Surrogate-model predictions for possibly hypothetical materials.

We ran ML-DFT-r2SCAN on La6AuGa3 [P21/m] and found that its electronic density of states N(E_F) with SO coupling is 0.78 per eV per atom.